## Cs2CuH6Zn (I4/mmm)
ML-HSE06 results
predicted band-gap energy: 2.62 eV